- Hf3NiN [Imma, orthorhombic], (1 0 0) surface: ML-r2SCAN meta-GGA E_vac − E_F 3.23 eV
- Mo6C5 [C2/m, monoclinic], (1 3 1) surface: ML-r2SCAN meta-GGA E_vac − E_F 4.17 eV
- Zn2Y5Te [Pbam, orthorhombic], (1 0 0) surface: ML-r2SCAN meta-GGA E_vac − E_F 3.13 eV
- CsCl-type MnV, (2 1 1) surface: ML-r2SCAN meta-GGA E_vac − E_F 3.90 eV